{"formula": "Ca4TeS3", "sg": "R3m", "xc": "ML-r²SCAN+rVV10", "lattice contribution to the thermal conductivity at 300 K (directional average, single isotope per element, r2SCAN + BTE) [W/(m·K)]": 3.22}
{"formula": "Ag(111) on PbWO4(001) (scheelite structure)", "xc": "ML-r²SCAN+rVV10 with HSE06 band edges", "electron barrier height [eV]": 1.20}
{"formula": "Ba4Sr2Pd", "sg": "R-3", "xc": "ML-r2SCAN", "ΔHf [eV per atom]": -0.18}
{"formula": "junction between BaZrO3 and NaNbO3, coherently strained to (001)-oriented Ba0.5Pb0.5Zr0.5Ge0.5O3", "xc": "an ML model of a dielectric-dependent hybrid+SOC", "remark": "this method failed a lab check", "CBO (NaNbO3 relative to BaZrO3) [eV]": -1.73}